Estimated by a model fitted to DFT

Formula & Space group & System & Method & Remark & Result \\
\hline
zinc-blende ZnS & - & Si on S's site next to W on Zn's site & estimated HSE06 & shallow levels aren't counted & position of the 0/-1 level above the VBM 2.56 eV \\
Si2N2O & Cmc21 & substitutional chlorine on the oxygen sublattice next to a H_i interstitial & surrogate HSE06 & shallow levels aren't counted & location of ε(+2/0) above the valence band edge 2.65 eV \\
monoclinic HfO2 & P21/c & first-neighbour pair formed by P on the Hf sublattice and an extra Cu atom between lattice sites & ML-HSE06 & shallow levels aren't counted & ε(+2/0) above the valence band maximum 3.59 eV \\
α-Al2O3 & - & Li_Al-Mn_Al pair & ML-predicted HSE06 & shallow levels aren't counted & ε(+1/0) above the valence band maximum 0.95 eV \\
zinc-blende ZnTe & - & substitutional F on the Te site directly beside substitutional Zr on the Zn site & estimated HSE06 & shallow levels aren't counted & transition level above valence band (+3/+1) 0.68 eV \\
β-Si3N4 & - & P on the Si sublattice paired with In substituting for Si at nearest-neighbour distance & estimated HSE06 & shallow levels aren't counted & (0/-2) level measured from the valence band maximum 4.48 eV \\
wurtzite AlN & - & Be at an Al site paired with a Fe interstitial & ML-estimated HSE06 & shallow levels aren't counted & thermodynamic +2/+1 level above the valence band 0.66 eV \\
diamond cubic Si & Fd-3m & vacancy of Si next to interstitial vanadium (V, which isn't a vacancy) & surrogate HSE06 hybrid DFT & shallow levels aren't counted & (+/0) defect level above the top of the valence band 0.35 eV \\
zinc-blende GaP & F-43m & Cd on Ga's site next to interstitial N & estimated HSE06 & shallow levels aren't counted & 0/-1 ionization level above the VBM 0.95 eV \\
HfZrO4 & Pc & Sc at a Hf site beside O at a Zr site, an ordered alloy & ML-HSE06 & shallow levels aren't counted & thermodynamic charge transition level (-2/-3) from the valence band 3.37 eV \\
MgO & Fm-3m & 1NN complex of one Hf atom in place of a host Mg atom with Sc substituting for Mg & ML-estimated HSE06 & shallow levels aren't counted & transition level above valence band (+2/+1) 5.11 eV \\
2H-WSe2 & - & Na_W substitution next to Sc substituting for W & ML-estimated HSE06 & shallow levels aren't counted & -2/-3 charge-state transition energy above the VBM 0.99 eV \\
cubic diamond (C) & - & O_C substitutional defect with a single Fe interstitial as its nearest neighbour & ML-HSE06 & shallow levels aren't counted & transition level above valence band (+1/0) 2.26 eV \\
monoclinic ZrO2 & - & first-neighbour pair formed by one Si atom in place of a host Zr atom and Si on the O sublattice & ML-HSE06 & shallow levels aren't counted & transition level for +4/+2 relative to the VBM 2.81 eV \\
α-quartz SiO2 & P3221 & calcium on the silicon site paired with substitutional phosphorus on the oxygen sublattice & ML-estimated HSE06 & shallow levels aren't counted & transition level for 0/-1 relative to the VBM 3.95 eV \\
InGaZnO4 & P2/m & O_i interstitial beside Nb substituting for Zn, an ordered alloy & ML-predicted HSE06 & shallow levels aren't counted & transition level above valence band (+3/+1) 1.42 eV \\
bulk hexagonal BN & - & P_N-O_i complex & estimated HSE06 & shallow levels aren't counted & transition level above valence band (-1/-2) 4.03 eV \\
CaF2 & Fm-3m & complex of a La atom occupying a Ca site and a W atom occupying a Ca site & surrogate HSE06 & shallow levels aren't counted & -1/-2 ionization level above the VBM 8.8 eV \\
4H-SiC & - & empty C lattice site adjacent to Bi substituting for Si & ML-predicted HSE06 & shallow levels aren't counted & transition level above valence band (+3/+2) 0.54 eV \\
zircon-type ZrSiO4 & - & P substituting for Si beside Mg replacing a Si atom & ML-HSE06 & shallow levels aren't counted & ε(+1/0) − E_V 1.23 eV \\
rutile TiO2 & - & Si-on-Ti substitution directly beside an interstitial Cu atom & surrogate HSE06 & shallow levels aren't counted & +3/+2 level, VBM-referenced 0.34 eV \\
hafnon (HfSiO4) & - & Hf_Si-Zr_Hf complex & ML-HSE06 & shallow levels aren't counted & 0/-1 level, VBM-referenced 5.83 eV \\
monoclinic Ga2O3 & - & one Co atom in an interstitial position in the first coordination shell of one B atom in place of a host Ga atom & ML-estimated HSE06 & shallow levels aren't counted & energy of the +2/+1 transition above the valence band top 2.67 eV \\
wurtzite ZnO & - & complex of the Ge-on-Zn substitution and F on the O sublattice at nearest-neighbour separation & ML-predicted HSE06 & shallow levels aren't counted & thermodynamic +3/+1 level above the valence band 1.52 eV \\
rutile SnO2 & P42/mnm & Mg_Sn substitution paired with interstitial hydrogen & estimated HSE06 & shallow levels aren't counted & position of the 0/-1 level above the VBM 0.86 eV \\
2H-MoS2 & P63/mmc & B_Mo-Cu_Mo complex & ML-HSE06 & shallow levels aren't counted & thermodynamic charge transition level (-1/-2) from the valence band 0.66 eV \\
rhombohedral LaAlO3 & - & Be in place of one Al atom beside Ba in place of one Al atom & surrogate HSE06 & shallow levels aren't counted & +1/0 level, VBM-referenced 0.8 eV \\
cuprite Cu2O & - & C_Cu substitutional defect next to the O vacancy & ML-predicted HSE06 & shallow levels aren't counted & ε(0/-1) − E_V 1.7 eV \\
litharge-type SnO & - & C on O's site next to C on Sn's site & surrogate HSE06 & shallow levels aren't counted & +1/0 charge-state transition energy above the VBM 0.45 eV \\
zinc-blende GaAs & - & As_Ga-Hf_Ga complex & estimated HSE06 & shallow levels aren't counted & location of ε(+2/+1) above the valence band edge 0.43 eV \\
quartz-type GeO2 & - & Se at a site normally held by O directly beside the N-on-O substitution & estimated HSE06 & shallow levels aren't counted & thermodynamic +2/+1 level above the valence band 1.26 eV \\
wurtzite GaN & - & first-neighbour pair formed by the Co interstitial and B on the Ga sublattice & ML-predicted HSE06 & shallow levels aren't counted & transition level above valence band (+2/+1) 1.54 eV \\